Calculated results with some random noise added

With approximate HSE06 hybrid DFT, we obtain for a defect pair of Ga-site Sc and Ga-site Ge in alpha-gallium mononitride a binding energy (isolated defects minus complex) for neutral defects of -0.39 eV.
Calculations on a defect pair of an O vacancy and an O vacancy in hexagonal germanium oxide with approximate HSE06 hybrid DFT yield a binding energy (isolated defects minus complex) for n-type limit, EF = Ec of 0.38 eV.
With approximate HSE06 hybrid DFT, we obtain for a defect pair of Mo-site Ta and S-site Se in 2H-molybdenum(IV) sulfide (space group P6₃/mmc) a binding energy (isolated defects minus complex) for n-type limit, EF = Ec of 0.07 eV.
Calculations on a defect pair of a N interstitial defect and a substitutional Sb impurity in c-elemental silicon with approximate HSE06 hybrid DFT yield a binding energy (isolated defects minus complex) for (Sb(Si)–Nᵢ)[0] from Sb(Si)[+] + Nᵢ[−] of 1.08 eV.
Calculations on F on O's site next to La on Hf's site in HfZrO4 (space group Pc) (an ordered alloy) with approximate HSE06 hybrid DFT yield a binding energy (isolated defects minus complex) for (F(O)–La(Hf))[+] from F(O)[+] + La(Hf)[0] of 0.17 eV.
Calculations on C on O's site next to P on Si's site in alpha-quartz SiO2 (space group P3221) with approximate HSE06 hybrid DFT yield a binding energy (isolated defects minus complex) for EF = Ev + Eg/2 of 1.27 eV.
With approximate HSE06 hybrid DFT, we obtain for a defect pair of a Ga vacancy and Ga-site Si in zinc-blende gallium monophosphide (space group F4̄3m) (remark: Si_Ga–v_Ga can rearrange into a lower defect; v_Ga can rearrange into a lower defect) a binding energy (isolated defects minus complex) for (Si(Ga)–V(Ga))[2−] from Si(Ga)[+] + V(Ga)[3−] of 0.28 eV.
With approximate HSE06 hybrid DFT, we obtain for Si on Hf's site next to Si on Hf's site in monoclinic HfO2 (space group P21/c) a binding energy (isolated defects minus complex) for (Si(Hf)–Si(Hf))[+] from Si(Hf)[0] + Si(Hf)[+] of 1.2 eV.
Calculations on N on O's site next to interstitial H in rutile SnO2 (space group P42/mnm) with approximate HSE06 hybrid DFT yield a binding energy (isolated defects minus complex) for (N(O)–Hᵢ)[0] from N(O)[−] + Hᵢ[+] of 1.79 eV.
Calculations on a defect pair of a Ga vacancy and Ga-site Zn in zinc-blende gallium monoarsenide (space group F4̄3m) with approximate HSE06 hybrid DFT (remark: Zn_Ga–v_Ga can rearrange into a lower defect; v_Ga can rearrange into a lower defect) yield a binding energy (isolated defects minus complex) for (Zn(Ga)–V(Ga))[3−] from Zn(Ga)[−] + V(Ga)[2−] of -0.51 eV.
With approximate HSE06 hybrid DFT, we obtain for a defect pair of Sc-site Zr and O-site F in cubic scandium(III) oxide a binding energy (isolated defects minus complex) for n-type limit, EF = Ec of -0.01 eV.
With approximate HSE06 hybrid DFT, we obtain for a defect pair of a C vacancy and C-site P in 4H-carborundum (space group P6₃mc) a binding energy (isolated defects minus complex) for (P(C)–V(C))[−] from P(C)[+] + V(C)[2−] of 1.9 eV.
Calculations on Mg on Ga's site next to Zn on Ga's site in beta-Ga2O3 (space group C2/m) with approximate HSE06 hybrid DFT yield a binding energy (isolated defects minus complex) for (Mg(Ga)–Zn(Ga))[−] from Mg(Ga)[−] + Zn(Ga)[0] of 0.66 eV.
With approximate HSE06 hybrid DFT, we obtain for a defect pair of Sn-site Na and Sn-site K in α-tin(II) oxide a binding energy (isolated defects minus complex) for neutral defects of 0.06 eV.
Calculations on Ge on Y's site next to Si on Y's site in cubic Y2O3 (space group Ia-3) with approximate HSE06 hybrid DFT yield a binding energy (isolated defects minus complex) for (Ge(Y)–Si(Y))[2+] from Ge(Y)[+] + Si(Y)[+] of 0.31 eV.
Calculations on a defect pair of Al-site Li and Al-site B in wurtzite aluminium nitride (space group P6₃mc) with approximate HSE06 hybrid DFT yield a binding energy (isolated defects minus complex) for (B(Al)–Li(Al))[−] from B(Al)[0] + Li(Al)[−] of 0.56 eV.